# ML estimates for real and hypothetical materials (not calculations)

When rhombohedral La3Pd2Si7 (R-3m, #166) is calculated with ML-r2SCAN meta-GGA, the interband ε2 (1.25 eV) is 35.1. When monoclinic P5Sc6Te (C2/m, #12) is calculated with ML-r²SCAN+rVV10, the interband ε2 (1.25 eV) is 6.0. When tetragonal CaGe2Mo5Y (P4/mmm, #123) is calculated with ML-r2SCAN meta-GGA, the interband ε2 (1.25 eV) is 28.3. We ran ML-r2SCAN meta-GGA on orthorhombic AgSr3 (Cmcm, #63) and found that its interband ε2 (1.25 eV) is 16.2. We ran ML-r2SCAN meta-GGA on monoclinic MoS (Cm, #8) and found that its interband ε2 (1.25 eV) is 11.0. We ran ML-r2SCAN meta-GGA on hexagonal Ti7W (P-6m2, #187) and found that its interband ε2 (1.25 eV) is 38.1. We ran ML-r2SCAN meta-GGA on orthorhombic Ag5Pd6Sb (Immm, #71) and found that its interband ε2 (1.25 eV) is 25.1. We ran ML-r2SCAN meta-GGA on orthorhombic ReRuTa14 (Pmmm, #47) and found that its interband ε2 (1.25 eV) is 21.2. When hexagonal CuInSi (P-62m, #189) is calculated with ML-r2SCAN meta-GGA, the interband ε2 (1.25 eV) is 44.5. When tetragonal EuGe2Pd2 (I4/mmm, #139) is calculated with ML-r2SCAN meta-GGA, the interband ε2 (1.25 eV) is 17.7. We ran ML-r2SCAN meta-GGA on trigonal La12Ru4Ta3Zn9 (P-31m, #162) and found that its interband ε2 (1.25 eV) is 36.4. When trigonal C2LaS2Zr3 (P3m1, #156) is calculated with ML-r2SCAN meta-GGA, the interband ε2 (1.25 eV) is 16.2. When orthorhombic Al2Ga5Sc5 (Immm, #71) is calculated with ML-r2SCAN meta-GGA, the interband ε2 (1.25 eV) is 28.2. We ran ML-r2SCAN meta-GGA on monoclinic Ba2Mg6Rh (C2/m, #12) and found that its interband ε2 (1.25 eV) is 23.1. When orthorhombic Co4Pd5S8Te3 (Pbcn, #60) is calculated with ML-r2SCAN meta-GGA, the interband ε2 (1.25 eV) is 17.9. When tetragonal BaCCo2In (P4/mmm, #123) is calculated with ML-r2SCAN meta-GGA, the interband ε2 (1.25 eV) is 20.8. When rhombohedral Ag12Ba2Zn5 (R-3m, #166) is calculated with ML-r2SCAN meta-GGA, the interband ε2 (1.25 eV) is 32.1. We ran ML-r2SCAN meta-GGA on monoclinic B3Re2Ru2Sc2 (Pm, #6) and found that its interband ε2 (1.25 eV) is 24.7. We ran ML-r²SCAN+rVV10 on tetragonal Ba2NNiTc (P4/mmm, #123) and found that its interband ε2 (1.25 eV) is 17.1. We ran ML-r2SCAN meta-GGA on tetragonal Bi2GePdSr (P4/nmm, #129) and found that its interband ε2 (1.25 eV) is 21.3. When trigonal Nb5Pa6Rh2 (P-3m1, #164) is calculated with ML-r2SCAN meta-GGA, the interband ε2 (1.25 eV) is 50.4. When hexagonal ErInPd (P-62m, #189) is calculated with ML-r2SCAN meta-GGA, the interband ε2 (1.25 eV) is 22.1. We ran ML-r2SCAN meta-GGA on orthorhombic B2CuV4 (Cmcm, #63) and found that its interband ε2 (1.25 eV) is 34.5. When rhombohedral Au5Cu6Ge (R-3m, #166) is calculated with ML-r2SCAN meta-GGA, the interband ε2 (1.25 eV) is 21.6.